# Learned estimates of DFT results for possibly hypothetical materials

[ML-r²SCAN] Ba₃ReN₄H in I4/mcm: vibrational Helmholtz energy A_vib at 600 K = -94 meV atom⁻¹
[ML-r²SCAN] Cs6Sc15In9C28 in P63/mcm: vibrational Helmholtz energy A_vib at 600 K = -65 meV atom⁻¹
[ML-r²SCAN] KBi₄KrF₁₅ in P6₃mc: vibrational Helmholtz energy A_vib at 600 K = -135 meV atom⁻¹
[ML-r2SCAN+U] AgFe(PO₄)₂ in P-1: vibrational Helmholtz energy A_vib at 600 K = -20 meV atom⁻¹
[ML-r2SCAN+rVV10] Mg₂CdZn₂Se₅ in Imm2: vibrational Helmholtz energy A_vib at 600 K = -171 meV atom⁻¹
[ML-r2SCAN+rVV10] LaHoSe₃ in Pnma: vibrational Helmholtz energy A_vib at 600 K = -199 meV atom⁻¹
[ML-r²SCAN] PrBi₂O₄Cl in P4/mmm: vibrational Helmholtz energy A_vib at 600 K = -116 meV atom⁻¹
[ML-r2SCAN+U] Mg₂FeZrO₆ in R3: vibrational Helmholtz energy A_vib at 600 K = -32 meV atom⁻¹
[ML-r2SCAN+rVV10] Pb₇AlTe₈ in Fm-3m: vibrational Helmholtz energy A_vib at 600 K = -285 meV atom⁻¹
[ML-r2SCAN+U] Ba₆La₆Ti₂AgBi₂O₁₀ in Pnnm: vibrational Helmholtz energy A_vib at 600 K = -161 meV atom⁻¹
[ML-r²SCAN] MgRh₂Se₄ in Fd-3m: vibrational Helmholtz energy A_vib at 600 K = -137 meV atom⁻¹
[ML-r²SCAN] SrSnTeO₆ in P-31c: vibrational Helmholtz energy A_vib at 600 K = -45 meV atom⁻¹